Estimates for ideal, clean interfaces

## film of α-Ga(001) on cubic LaSn3(111)
ML-predicted r²SCAN+rVV10 results
ideal work of separation (W_sep): 1.28 J/m²

## film of rhombohedral Sr3P2O8(01-12) on orthorhombic In4Te3(010)
ML-predicted r²SCAN+rVV10 results
ideal work of separation (W_sep): 0.38 J/m²

## CoAl(110) in contact with TaN-terminated Ta2N(−12−11) (ε-Fe2N type)
ML-predicted r²SCAN+rVV10 results
remark: this method has passed no lab check, and failed one on pairs that react
separation work: 3.93 J/m²

## film of orthorhombic La3TaO7(001) on TiO2(112) (I41/amd)
ML-predicted r²SCAN+rVV10 results
ideal work of separation (W_sep): 0.95 J/m²

## Pd(001) in contact with Ta2C(01−11) (anti-CdI2 type)
ML-predicted r²SCAN+rVV10 results
remark: this method has passed no lab check, and failed one on pairs that react
separation work: 4.32 J/m²

## film of hexagonal Ti5Si3(10-10) on chalcopyrite AgInTe2(110)
ML-predicted r²SCAN+rVV10 results
remark: this method failed a lab check: work of separation
ideal work of separation (W_sep): 2.13 J/m²

## I41/amd YSi2(001) on Pm-3m VRh3(100)
ML-predicted r²SCAN+rVV10 results
ideal work of separation (W_sep): 5.7 J/m²

## Fm-3m Co(100) on Pnnm Pd2B(101)
ML-predicted r²SCAN+rVV10 results
ideal work of separation (W_sep): 3.8 J/m²

## film of orthorhombic SrCaSn(100) on tetragonal K2PdCl4(001)
ML-predicted r²SCAN+rVV10 results
ideal work of separation (W_sep): 1.2 J/m²

## Pnma LaGaO3(001) on F-43m ScPdSb(110)
ML-predicted r²SCAN+rVV10 results
ideal work of separation (W_sep): 1.66 J/m²

## film of cubic AlP(110) on tetragonal BaWO4(001)
ML-predicted r²SCAN+rVV10 results
ideal work of separation (W_sep): 0.85 J/m²

## Fe(110) in contact with YB2(10−11) (aluminium diboride type)
ML-predicted r²SCAN+rVV10 results
remark: this method has passed no lab check, and failed one on pairs that react
separation work: 3.83 J/m²